Machine-learning estimates, not calculations

1. R-3m PdCoO2(01-15) on a P63/mmc WS2(0001) substrate: surrogate r²SCAN+rVV10 (remark: this method failed a lab check: work of separation) W_sep 1 J m⁻²
2. I4/mcm CuAl2(110) on P63/mmc Ti3Al(10-10): surrogate r²SCAN+rVV10 W_sep 3.3 J m⁻²
3. Pm-3m BaZrO3(100) on an I-42d MgSiAs2(101) substrate: surrogate r²SCAN+rVV10 W_sep 1 J m⁻²
4. P-3m1 TiTe2(0001) on a P42/nmc Nb4O5(201) substrate: surrogate r²SCAN+rVV10 W_sep 1 J m⁻²